Neural-network predictions for real and hypothetical materials (not first-principles results):

Task: estimate the ML-HSE06+SOC result for In0.25Al0.125Ga0.625As/In0.375Ga0.625P on InP(110) (remark: this method failed a lab check).
Answer: valence band lineup (In0.25Al0.125Ga0.625As measured from In0.375Ga0.625P) 0.24 eV

Q: What does ML-HSE06+SOC give for AlAs0.1875P0.8125/Zn0.6875Cd0.3125S on GaAs(110) (remark: this method failed a lab check)?
A: The valence band lineup (AlAs0.1875P0.8125 measured from Zn0.6875Cd0.3125S) is 0.81 eV.

Task: estimate the ML-HSE06+SOC result for In0.3125Al0.6875As0.0625P0.9375/GaAs0.9375P0.0625 on GaAs(001) (remark: this method failed a lab check).
Answer: valence band lineup (In0.3125Al0.6875As0.0625P0.9375 measured from GaAs0.9375P0.0625) -0.76 eV

Q: What does ML-HSE06+SOC give for AlAs0.4375Sb0.5625/In0.75Ga0.25P on InP(110) (remark: this method failed a lab check)?
A: The valence band lineup (AlAs0.4375Sb0.5625 measured from In0.75Ga0.25P) is 0.45 eV.

Task: estimate the ML-HSE06+SOC result for InAs/In0.0625Ga0.9375As0.125Sb0.875 on InP(001) (remark: this method failed a lab check).
Answer: valence band lineup (InAs measured from In0.0625Ga0.9375As0.125Sb0.875) -0.63 eV

Q: What does ML-HSE06+SOC give for InAs0.0625P0.9375/In0.25Ga0.75As0.75Sb0.25 on InP(001) (remark: this method failed a lab check)?
A: The valence band lineup (InAs0.0625P0.9375 measured from In0.25Ga0.75As0.75Sb0.25) is -0.65 eV.

Q: What does ML-HSE06+SOC give for InAs/In0.5625Ga0.4375As on InAs(110) (remark: this method failed a lab check)?
A: The valence band lineup (InAs measured from In0.5625Ga0.4375As) is -0.11 eV.

Task: estimate the ML-HSE06+SOC result for AlAs/Al0.4375Ga0.5625As on GaP(001) (remark: this method failed a lab check).
Answer: valence band lineup (AlAs measured from Al0.4375Ga0.5625As) -0.35 eV

Q: What does ML-HSE06+SOC give for InAs0.875Sb0.125/In0.3125Al0.6875As on GaSb(001) (remark: this method failed a lab check)?
A: The valence band lineup (InAs0.875Sb0.125 measured from In0.3125Al0.6875As) is 0.23 eV.

Task: estimate the ML-HSE06+SOC result for Si0.625Ge0.375/Si0.96875Ge0.03125 on In0.625Al0.375As(001) (remark: this method failed a lab check).
Answer: valence band lineup (Si0.625Ge0.375 measured from Si0.96875Ge0.03125) 0.16 eV

Task: estimate the ML-HSE06+SOC result for In0.125Al0.875As0.25P0.75/Al0.875Ga0.125P on GaP(001) (remark: this method failed a lab check).
Answer: valence band lineup (In0.125Al0.875As0.25P0.75 measured from Al0.875Ga0.125P) 0.30 eV

Task: estimate the ML-HSE06+SOC result for Al0.5Ga0.5As0.625P0.375/Hg0.1875Zn0.375Cd0.125Mg0.3125S on GaP(001) (remark: this method failed a lab check).
Answer: valence band lineup (Al0.5Ga0.5As0.625P0.375 measured from Hg0.1875Zn0.375Cd0.125Mg0.3125S) 1.24 eV

Task: estimate the ML-HSE06+SOC result for Al0.75Ga0.25As0.9375P0.0625/GaAs on GaAs(001) (remark: this method failed a lab check).
Answer: valence band lineup (Al0.75Ga0.25As0.9375P0.0625 measured from GaAs) -0.47 eV

Task: estimate the ML-HSE06+SOC result for In0.625Ga0.375As0.125P0.875/Ge on In0.05Ga0.95As(001) (remark: this method failed a lab check).
Answer: valence band lineup (In0.625Ga0.375As0.125P0.875 measured from Ge) -0.84 eV

Task: estimate the ML-HSE06+SOC result for Zn0.6875Mg0.3125S/ZnSe0.8125Te0.1875 on GaAs(110) (remark: this method failed a lab check).
Answer: valence band lineup (Zn0.6875Mg0.3125S measured from ZnSe0.8125Te0.1875) -1.19 eV

Q: What does ML-HSE06+SOC give for Hg0.25Mg0.75S/Al0.375Ga0.625As0.75P0.25 on GaP(001) (remark: this method failed a lab check)?
A: The valence band lineup (Hg0.25Mg0.75S measured from Al0.375Ga0.625As0.75P0.25) is -1.57 eV.

Q: What does ML-HSE06+SOC give for Hg0.4375Mg0.5625Se/Cd0.125Mg0.875S0.4375Te0.5625 on InAs(001) (remark: this method failed a lab check)?
A: The valence band lineup (Hg0.4375Mg0.5625Se measured from Cd0.125Mg0.875S0.4375Te0.5625) is -0.20 eV.

Task: estimate the ML-HSE06+SOC result for In0.5Ga0.5As0.5P0.5/AlAs0.6875Sb0.3125 on AlAs0.5625P0.4375(001) (remark: this method failed a lab check).
Answer: valence band lineup (In0.5Ga0.5As0.5P0.5 measured from AlAs0.6875Sb0.3125) -0.19 eV

Task: estimate the ML-HSE06+SOC result for AlAs/Al0.125Ga0.875As on In0.9625Ga0.0375Sb(110) (remark: this method failed a lab check).
Answer: valence band lineup (AlAs measured from Al0.125Ga0.875As) -0.41 eV

Q: What does ML-HSE06+SOC give for Al0.0625Ga0.9375As/Al0.5625Ga0.4375As on AlAs0.5P0.5(001) (remark: this method failed a lab check)?
A: The valence band lineup (Al0.0625Ga0.9375As measured from Al0.5625Ga0.4375As) is 0.30 eV.

Q: What does ML-HSE06+SOC give for In0.375Al0.625P/AlAs0.4375P0.5625 on GaAs(001) (remark: this method failed a lab check)?
A: The valence band lineup (In0.375Al0.625P measured from AlAs0.4375P0.5625) is -0.07 eV.

Task: estimate the ML-HSE06+SOC result for Zn0.5Cd0.5S/In0.4375Ga0.5625P on InP(110) (remark: this method failed a lab check).
Answer: valence band lineup (Zn0.5Cd0.5S measured from In0.4375Ga0.5625P) -0.96 eV

Task: estimate the ML-HSE06+SOC result for Zn0.4375Cd0.5625Se/In0.6875Al0.1875Ga0.125As on AlAs0.5625P0.4375(001) (remark: this method failed a lab check).
Answer: valence band lineup (Zn0.4375Cd0.5625Se measured from In0.6875Al0.1875Ga0.125As) -0.86 eV

Q: What does ML-HSE06+SOC give for In0.25Ga0.75As/In0.5Ga0.5As on GaAs(001) (remark: this method failed a lab check)?
A: The valence band lineup (In0.25Ga0.75As measured from In0.5Ga0.5As) is -0.07 eV.

Q: What does ML-HSE06+SOC give for In0.1875Al0.625Ga0.1875As0.375P0.625/Al0.8125Ga0.1875As on GaAs(001) (remark: this method failed a lab check)?
A: The valence band lineup (In0.1875Al0.625Ga0.1875As0.375P0.625 measured from Al0.8125Ga0.1875As) is -0.15 eV.

Q: What does ML-HSE06+SOC give for Al0.25Ga0.75Sb/In0.5Al0.1875Ga0.3125As on InP(001) (remark: this method failed a lab check)?
A: The valence band lineup (Al0.25Ga0.75Sb measured from In0.5Al0.1875Ga0.3125As) is 0.86 eV.

Q: What does ML-HSE06+SOC give for Si0.0625Ge0.9375/In0.25Al0.75As0.8125P0.1875 on Si0.6875Ge0.3125(110) (remark: this method failed a lab check)?
A: The valence band lineup (Si0.0625Ge0.9375 measured from In0.25Al0.75As0.8125P0.1875) is 0.98 eV.

Task: estimate the ML-HSE06+SOC result for Si0.8125Ge0.1875/GaAs0.6875P0.3125 on Si0.25Ge0.75(001) (remark: this method failed a lab check).
Answer: valence band lineup (Si0.8125Ge0.1875 measured from GaAs0.6875P0.3125) 0.08 eV

Q: What does ML-HSE06+SOC give for GaAs0.5Sb0.5/In0.8125Al0.1875As0.125P0.5625Sb0.3125 on GaSb(001) (remark: this method failed a lab check)?
A: The valence band lineup (GaAs0.5Sb0.5 measured from In0.8125Al0.1875As0.125P0.5625Sb0.3125) is 0.39 eV.

Task: estimate the ML-HSE06+SOC result for In0.5Al0.125Ga0.375As0.6875P0.3125/GaAs0.75Sb0.25 on GaAs0.3125Sb0.6875(001) (remark: this method failed a lab check).
Answer: valence band lineup (In0.5Al0.125Ga0.375As0.6875P0.3125 measured from GaAs0.75Sb0.25) -0.42 eV

Task: estimate the ML-HSE06+SOC result for GaAs0.5625P0.4375/In0.25Al0.75As0.1875P0.8125 on GaAs(110) (remark: this method failed a lab check).
Answer: valence band lineup (GaAs0.5625P0.4375 measured from In0.25Al0.75As0.1875P0.8125) 0.60 eV

Q: What does ML-HSE06+SOC give for Hg0.0625Zn0.75Cd0.1875S0.75Te0.25/Ge on Ge(110) (remark: this method failed a lab check)?
A: The valence band lineup (Hg0.0625Zn0.75Cd0.1875S0.75Te0.25 measured from Ge) is -1.28 eV.